1. CuPtRhMn [#47], Cu–Rh antisite pair, charge: 0: ML-r²SCAN energy cost of swapping two nearby atoms -0.01 eV
2. In5Co6Fe [#65], In–Fe antisite pair, charge: 0: ML-r²SCAN energy cost of swapping two nearby atoms -0.01 eV
3. GaSc3As4 [#215], Ga–Sc antisite pair, charge: 0: ML-r2SCAN+rVV10 energy cost of swapping two nearby atoms 0.47 eV
4. Sr6RhBi2 [P-62m], Rh and Bi on each other's sites, charge: 0: ML-r²SCAN energy cost of swapping two nearby atoms 1.44 eV
5. Pt2Sr3O7 [#139], Pt–Sr antisite pair, charge: 0: ML-r²SCAN energy cost of swapping two nearby atoms 5.07 eV
6. IrEuRbH6 [#216], Ir–H antisite pair, charge: 0: ML-r²SCAN energy cost of swapping two nearby atoms 3.13 eV
7. ScSi3N5 [#62], Si–Sc antisite pair, charge: 0: ML-r²SCAN energy cost of swapping two nearby atoms 4.05 eV
8. InPt2Y [#194], In–Pt antisite pair, charge: 0: ML-r²SCAN energy cost of swapping two nearby atoms 1.76 eV